Crystal; Symmetry; Case; Theory; Work function [eV]
orthorhombic Ga3Al10O17(010); Cmcm, No. 63; -; ML-r²SCAN; 4.38
CrZnGe2; P4/nmm; (110) surface; ML-r²SCAN; 4.39
tetragonal Zn4In(110); I4/m, No. 87; -; ML-r²SCAN; 4.17
orthorhombic Mo2Si(010); Pnma, No. 62; -; ML-r²SCAN; 4.54
orthorhombic MgCoNi(100); Amm2, No. 38; -; ML-r2SCAN+rVV10; 4.04
La10GaNiAu4; P-3m1; (0001) surface; ML-r²SCAN; 2.71
Hf4CoAg; P4/mmm; (001) surface; ML-r²SCAN; 4.11
CaZr2Pt2; I4/mmm; (112) surface; ML-r²SCAN; 3.46
Co14Ga15N; P4; (100) surface; ML-r²SCAN; 4.58
orthorhombic Ca2ReC2(100); Pnma, No. 62; -; ML-PBEsol; 2.33
orthorhombic Ba2PdGeSi2(012); Fmmm, No. 69; -; ML-r²SCAN; 3.06
trigonal Au3Ti10N9(10-12); P-3m1, No. 164; -; ML-r²SCAN; 3.34